amorphous Ni40Hf33Bi27 oxide by ML-r2SCAN+rVV10 (remark: a learned potential made the glass) → material density 8.4 g/cm³
Ba4Pd3Se5 (C2/m) by ML-r²SCAN → G 22 GPa
a-Ge13Si19Se8S60 by ML-r2SCAN+D3 (remark: a learned potential made the glass) → per-atom formation energy -0.4 eV atom⁻¹
Pd(100)–single-layer GeS interface by ML-r2SCAN+rVV10 with HSE06 band edges (remark: this method failed a lab check) → barrier height Φ_Bn 1.0 eV
two-layer InBr3 by ML-r2SCAN+rVV10 (remark: this method failed a lab check) → work of adhesion (W_ad) 0.18 J m-2
Al4Ga4Ag (I4/mmm), (103) slab by ML-r²SCAN → surface energy per unit area 0.7 J m-2
Pd3Fe6Au2 (P-1), (12-2) surface by ML-r²SCAN → electron work function 4.7 eV
NiHf2S (P2_1/m), Ni_Hf–Hf_Ni double antisite, charge: 0 by ML-r²SCAN → defect formation energy E_form of a closely spaced antisite pair 4.4 eV
CuNaTe (P4/nmm), Te vacancy migration, ion charge: -2, path: the easiest by ML-r2SCAN+rVV10 on a learned potential's paths → migration energy barrier 0.9 eV
C2H7O8P2Yb (I-4), (110) slab, from the bulk band edges by ML-r²SCAN → E_vac − E_VBM 7.2 eV
Sr3O6S (I4_1/amd), (101) slab by ML-r²SCAN → surface energy per unit area 0.5 J m-2
rhombohedral Bi2Te2Se(0001)/trigonal SiO2(10-11) interface, fit 2 by ML-r2SCAN+rVV10 with HSE06 band edges → valence band step from SiO2 to Bi2Te2Se 3.7 eV